Calculated results with some random noise added

Q: What does approximate HSE06 give for Ca on the Hf site next to Lu in place of one Hf atom in monoclinic HfO2 (remark: the host may rearrange around Ca_Hf–Lu_Hf(0); the host may rearrange around Ca_Hf–Lu_Hf(-1))?
A: The position of the 0/-1 level above the VBM is 1.33 eV.

Q: What does approximate HSE06 give for a complex of B substituting for Si and the Ge_Si substitutional defect at nearest-neighbour separation in 4H-SiC [P63mc]?
A: The 0/-1 level, VBM-referenced is 0.69 eV.

Task: estimate the approximate HSE06 result for N on O's site next to P on Si's site in alpha-quartz SiO2 [P3221].
Answer: ε(+1/0) referenced to the valence band edge 1.6 eV

Q: What does approximate HSE06 give for C on Al's site next to Ge on Al's site in α-Al2O3 (remark: C_Al–Ge_Al(-3) has rearranged away from the named sites; the host may rearrange around C_Al–Ge_Al(-3); C_Al–Ge_Al(-4) can rearrange into a lower defect; C_Al–Ge_Al(-4) has rearranged away from the named sites; the host may rearrange around C_Al–Ge_Al(-4); C_Al–Ge_Al(-4) may not be converged)?
A: The thermodynamic charge transition level (-3/-4) from the valence band is 6.54 eV.

Q: What does approximate HSE06 give for phosphorus on the silicon site next to a missing nitrogen atom in beta-Si3N4 [P63/m] (remark: P_Si–v_N can rearrange into a lower defect)?
A: The 0/-3 ionization level above the VBM is 3.82 eV.

Task: estimate the approximate HSE06 result for Mo on the In sublattice and one Al atom in place of a host In atom on neighbouring sites in bixbyite In2O3.
Answer: transition level above valence band (+3/+2) 1.74 eV

Q: What does approximate HSE06 give for the La-on-Hf substitution immediately neighbouring a single Y atom replacing Hf in hafnon, HfSiO4?
A: The thermodynamic charge transition level (-1/-2) from the valence band is 0.27 eV.

Q: What does approximate HSE06 give for the Pt_Si-Sb_Si complex in silicon (remark: at or just beyond a band edge in HSE06)?
A: The transition level above valence band (+2/+1) is 0.62 eV.

Task: estimate the approximate HSE06 result for a nearest-neighbor pair of a hydrogen atom at an interstitial site and a vacant nitrogen site in cubic BN (remark: the atom fills the vacancy; v_N–H_i can rearrange into a lower defect).
Answer: transition level above valence band (+2/+1) 3.04 eV

Q: What does approximate HSE06 give for carbon on the nitrogen site next to lithium at an aluminum site in wurtzite AlN [P63mc] (remark: C_N–Li_Al(+5) can rearrange into a lower defect; C_N–Li_Al(+5) may not be converged; C_N–Li_Al(+4) can rearrange into a lower defect; C_N–Li_Al(+4) may not be converged; C_N–Li_Al can rearrange into a lower defect)?
A: The (+5/+4) level measured from the valence band maximum is 0.73 eV.

Task: estimate the approximate HSE06 result for S replacing an O atom in α-quartz GeO2.
Answer: E(+1/0) − E_VBM 1.35 eV

Q: What does approximate HSE06 give for Al on Ga's site next to interstitial O in β-Ga2O3 [C2/m]?
A: The E(+1/0) − E_VBM is 1.47 eV.

Q: What does approximate HSE06 give for substitutional Cl on the O site next to a single F interstitial in monoclinic ZrO2 [P21/c]?
A: The energy of the +2/0 transition above the valence band top is 1.26 eV.